Predictions of a model fitted to DFT for possibly hypothetical materials:

We ran ML-r2SCAN meta-GGA on KCoZrS3 (P21/m) and found that its cohesion energy is 4.79 eV per atom. When Ca1 Ge2 In5 La10 Pd2 (Amm2, orthorhombic) is calculated with ML-r2SCAN meta-GGA, the cohesion energy is 4.17 eV per atom. When Al1 Ga5 Mn1 (P4/mmm, tetragonal) is calculated with ML-r2SCAN meta-GGA, the cohesion energy is 3.00 eV per atom. When Zr2Pd2P3 (C2/m) is calculated with ML-r2SCAN meta-GGA, the cohesion energy is 5.32 eV per atom. We ran ML-r2SCAN meta-GGA on Hf4Sc3Cr (Pmm2) and found that its cohesion energy is 5.06 eV per atom. When Co2 Ni10 Ti3 Zn5 (P3, trigonal) is calculated with ML-r2SCAN meta-GGA, the cohesion energy is 4.19 eV per atom. We ran ML-r2SCAN meta-GGA on Ca1 Na3 O5 Ta1 (P1, triclinic) and found that its cohesion energy is 5.40 eV per atom. When HfCoNiIn (F-43m) is calculated with ML-r2SCAN meta-GGA, the cohesion energy is 4.91 eV per atom. We ran ML-r2SCAN+rVV10 on K2Sc2TeS6 (Pm) and found that its cohesion energy is 4.31 eV per atom. When YPd4Au8 (I4/mmm) is calculated with ML-r2SCAN meta-GGA, the cohesion energy is 3.99 eV per atom. When LaUZn2Cr2Se2 (P4mm) is calculated with ML-r2SCAN meta-GGA, the cohesion energy is 3.77 eV per atom. We ran ML-r2SCAN meta-GGA on In1 Ni2 Ru1 (P4/mmm, tetragonal) and found that its cohesion energy is 4.42 eV per atom. When Mo1 Rh1 W2 (Pmm2, orthorhombic) is calculated with ML-r2SCAN meta-GGA, the cohesion energy is 6.88 eV per atom. When Co3 Ga4 La2 Pd1 (P-4m2, tetragonal) is calculated with ML-r2SCAN meta-GGA, the cohesion energy is 4.20 eV per atom. We ran ML-r2SCAN meta-GGA on Mg3CoGe3H6 (P1) and found that its cohesion energy is 2.84 eV per atom. When Cl1 I1 N1 Na5 (Imm2, orthorhombic) is calculated with ML-r2SCAN meta-GGA, the cohesion energy is 2.46 eV per atom. When Sr3Sc2As4 (Pnma) is calculated with ML-r2SCAN meta-GGA, the cohesion energy is 4.14 eV per atom. We ran ML-r2SCAN meta-GGA on Po1 S1 Sc2 (R3m, rhombohedral) and found that its cohesion energy is 4.77 eV per atom. We ran ML-r2SCAN meta-GGA on Ca1 In10 Mg1 (R3m, rhombohedral) and found that its cohesion energy is 2.45 eV per atom. We ran ML-r2SCAN+rVV10 on Rh1 S4 Sc5 (I4/mmm, tetragonal) and found that its cohesion energy is 5.78 eV per atom. When Ag3 Pd2 Ti2 (R-3m, rhombohedral) is calculated with ML-r2SCAN meta-GGA, the cohesion energy is 4.00 eV per atom. When Co2GaPd (Cmcm) is calculated with ML-r2SCAN meta-GGA, the cohesion energy is 4.25 eV per atom. When Bi1 Br4 Mn2 (P-1, triclinic) is calculated with ML-r2SCAN+rVV10, the cohesion energy is 3.08 eV per atom. When SrCu3Ge2S3O5 (P2/c) is calculated with ML-r2SCAN meta-GGA, the cohesion energy is 4.40 eV per atom. We ran ML-r2SCAN meta-GGA on Be1 O5 Sr4 (P21, monoclinic) and found that its cohesion energy is 5.41 eV per atom. When Cs2 H6 K1 Rh1 (Fm-3m, cubic) is calculated with ML-r2SCAN meta-GGA, the cohesion energy is 2.58 eV per atom. When Ac1 O6 Rh1 Te1 (P-31c, trigonal) is calculated with ML-r2SCAN+rVV10, the cohesion energy is 5.24 eV per atom. When Ge1 Rh5 V2 (Pbam, orthorhombic) is calculated with ML-r2SCAN meta-GGA, the cohesion energy is 5.55 eV per atom. When Ca6 Fe2 Ir1 Nb1 Sb2 (P-62m, hexagonal) is calculated with ML-r2SCAN+rVV10, the cohesion energy is 4.02 eV per atom. We ran ML-r2SCAN meta-GGA on Ir1 O6 Pd2 (Pbam, orthorhombic) and found that its cohesion energy is 4.18 eV per atom. We ran ML-r2SCAN meta-GGA on Cr1 O22 Ti4 Y9 (Pmna, orthorhombic) and found that its cohesion energy is 6.96 eV per atom. When Cu2 Dy3 In1 S7 (R3m, rhombohedral) is calculated with ML-r2SCAN meta-GGA, the cohesion energy is 4.92 eV per atom.